Output of a DFT surrogate

## W2C (P-31m)
ML-r2SCAN, quasi-harmonic to first order results
mean linear thermal expansion at 300 K by r2SCAN: 5 10⁻⁶/K

## In0.1875Al0.75Ga0.0625P/In0.1875Al0.625Ga0.1875P heterojunction, strained to GaAs (110)
ML-HSE06 + SOC results
remark: this method failed a lab check
electron barrier from the first layer into the second: 0.1 eV